ML estimates for known or invented materials

ML-r2SCAN run on O6PaRu2 [P-31m, No. 162] finished: DFT+SOC formation energy = -2.11 eV atom⁻¹